Estimated by a model fitted to DFT

We ran ML-predicted HSE06 on one Mn atom in an interstitial position paired with Sr substituting for Al at nearest-neighbour distance in alpha-Al2O3 in R-3c and found that its binding energy (positive if they attract) (between neutral defects) is 5.03 eV. When Zn on Ga's site next to interstitial vanadium (V, which isn't a vacancy) in wurtzite GaN in P63mc is calculated with ML-predicted HSE06 (remark: shallow levels aren't counted), the (+/2+) CTL above the VBM is 1.89 eV. When B replacing a Zr atom next to Ba substituting for Zr in monoclinic ZrO2 is calculated with ML-predicted HSE06 (remark: shallow levels aren't counted), the ε(-1/-3) above the valence band maximum is 2.25 eV. We ran ML-predicted HSE06 on Ba on Ge moving with a neighbouring V_Ge carrying total charge -4 in Ge (diamond-cubic) and found that its migration barrier is 2.19 eV. When the Bi_C-Si_C pair in 4H-SiC in P63mc is calculated with estimated HSE06 (remark: shallow levels aren't counted), the thermodynamic +2/+1 level above the valence band is 0.47 eV. We ran ML-HSE06 on F substituting for N immediately neighbouring a single S atom replacing N in c-BN and found that its binding energy of the neutral pair is 1.75 eV. We ran surrogate HSE06 on germanium substituting for titanium next to iodine substituting for oxygen in tetragonal SrTiO3 in I4/mcm (remark: shallow levels aren't counted) and found that its transition level above valence band (+3/+1) is 0.71 eV. When P on Al's site next to Sn on Al's site in wurtzite AlN in P63mc is calculated with ML-HSE06, the binding energy (positive if they attract) (P_Al(0) + Sn_Al(+1) → P_Al–Sn_Al(+1)) is 0.71 eV. When a nearest-neighbor pair of a vacancy on the Hf site and Fe substituting for Hf in hafnon, HfSiO4 is calculated with estimated HSE06 (remark: shallow levels aren't counted), the transition level below conduction band (-5/-6) is 1.85 eV. We ran ML-estimated HSE06 on the 1NN complex of a vacancy on the Si sublattice with one Ba atom in place of a host Si atom in alpha-quartz SiO2 in P3221 and found that its energy released by the reaction Ba_Si(-2) + v_Si(0) → Ba_Si–v_Si(-2) is 4.05 eV. When a Mn atom occupying a Hf site paired with Ta on the Hf site in monoclinic HfO2 is calculated with surrogate HSE06, the binding energy (positive if they attract) (between neutral defects) is 3.01 eV. We ran ML-predicted HSE06 on the F_O-N_i complex in β-Ga2O3 in C2/m (remark: shallow levels aren't counted) and found that its transition level above valence band (+3/+2) is 0.89 eV. When the Br-on-O substitution paired with Cr at an interstitial site at nearest-neighbour distance in MgO in Fm-3m is calculated with ML-estimated HSE06, the binding energy of the pair in charge state -1 is 0.73 eV. We ran ML-HSE06 on Mo on Si's site next to interstitial vanadium (V, which isn't a vacancy) in diamond cubic Si in Fd-3m (remark: shallow levels aren't counted) and found that its ε(1+/0) − E<sub>v</sub> is 0.88 eV. We ran surrogate HSE06 on the nearest-neighbour pair of a vacant S site and F occupying one S site in bulk 2H-WS2 and found that its binding energy of the complex formed via F_S(0) + v_S(0) → F_S–v_S(0) is 0.28 eV. When interstitial Li paired with Si substituting for C at nearest-neighbour distance in C in Fd-3m is calculated with estimated HSE06 (remark: shallow levels aren't counted), the ε(+1/0) above the valence band maximum is 4.32 eV.